Surrogate-model predictions

Crystal  Functional  Remark  Interfacial work of separation [J/m²]
Pm-3m TlBr(100) on Fm-3m RbF(100)  estimated r²SCAN+rVV10  -  0.26
P4/nmm Ta2Se(001) on Fd-3m LuIr2(100)  estimated r²SCAN+rVV10  -  1.64
Pnma SrRuO3(100) on P-62m TaN(10-10)  estimated r²SCAN+rVV10  -  3.09
R-3m Ti5Al2C3(0001) on Fm-3m Ca(111)  estimated r²SCAN+rVV10  -  2.03
I4/mmm Pt₂Si(101)/P6̄m2 LiPd(101̄0) stack  estimated r²SCAN+rVV10  -  2.81
Pm3̄m FeRh(110)/F4̄3m InP(100) stack  estimated r²SCAN+rVV10  this method failed a lab check: work of separation  2.56
V-terminated VB₂(0001) with a Sr(111) overlayer  estimated r²SCAN+rVV10  this method has passed no lab check, and failed one on pairs that react  1.89
P2₁/c Co₂Al₉(101)/Pm3̄m TmIn₃(111) stack  estimated r²SCAN+rVV10  -  2.26
Fm3̄m LaMg₃(110)/Pm3̄m HoHg(110) stack  estimated r²SCAN+rVV10  -  2.02
P6/mmm MgB₂(101̄1)/R3̄m LiPb(112̄0) stack  estimated r²SCAN+rVV10  -  1.3
Fm3̄m TaC(100)/Im3̄m Mo(110) stack  estimated r²SCAN+rVV10  -  3.77
R3m NiS(11-20) on I41/amd TiO2(112)  estimated r²SCAN+rVV10  this method failed a lab check: work of separation  0.33
Fm3̄m Rh(111)/Fd3̄m LaRh₂(111) stack  estimated r²SCAN+rVV10  -  3.6
Pm3̄m Sc₃InN(100)/Fm3̄m Ag(100) stack  estimated r²SCAN+rVV10  -  2.14
I4/mmm Sr₂ZnN₂(001)/Fdd2 PtF₄(010) stack  estimated r²SCAN+rVV10  -  3.72
I4₁/amd Sn(100)/Cmcm CsCuO(110) stack  estimated r²SCAN+rVV10  this method failed a lab check: work of separation  0.37
P6₃mc Ru₇B₃(101̄0)/P4/mmm NbIr(101) stack  estimated r²SCAN+rVV10  -  4.95
Sb₂O₃(100) with a Zr(0001) overlayer  estimated r²SCAN+rVV10  this method failed a lab check: a work of adhesion's change between two substrates  1.36
CuPd(110) on ScPO4(100) (zircon structure)  estimated r²SCAN+rVV10  this method failed a lab check: a work of adhesion's change between two substrates  0.77
Pm3̄m Ni₃Ge(111)/I4/mmm NbGa₃(101) stack  estimated r²SCAN+rVV10  -  3.24
P6₃mc MoN(101̄0)/F4̄3m InP(100) stack  estimated r²SCAN+rVV10  this method failed a lab check: work of separation  2.14
Pnma PbBr₂(001)/F4̄3m InSb(111)A stack  estimated r²SCAN+rVV10  -  0.38
Fm3̄m Ag(110)/Fm3̄m SrF₂(110) stack  estimated r²SCAN+rVV10  this method failed a lab check: work of separation  0.69
I4/mcm Fe2B(101) on R-3m Pt2Te3(0001)  estimated r²SCAN+rVV10  -  1.19
Pm3̄m YbHg(110)/Pm3̄m ZrRu(100) stack  estimated r²SCAN+rVV10  -  3.08
I4₁22 CdAs₂(100)/P4/nmm AgLaOS(001) stack  estimated r²SCAN+rVV10  -  1.16
Immm Li₂PdO₂(001)/P6₃/mmc LiO(0001) stack  estimated r²SCAN+rVV10  -  1.27
P6/mmm TiB2(10-12) on F-43m ScPdSb(100)  estimated r²SCAN+rVV10  this method failed a lab check: work of separation  2.88
Fm3̄m VN(100)/Fm3̄m NaBr(100) stack  estimated r²SCAN+rVV10  this method failed a lab check: work of separation  0.4
I4̄2d CuAlS₂(110)/F4̄3m BN(110) stack  estimated r²SCAN+rVV10  -  0.94
Fm-3m Co2FeAl(111) on P4mm BaTiO3(100)  estimated r²SCAN+rVV10  this method failed a lab check: work of separation  1.98
R3̄c LaCuO₃(112̄0)/P4/mmm MnPd(101) stack  estimated r²SCAN+rVV10  -  3.68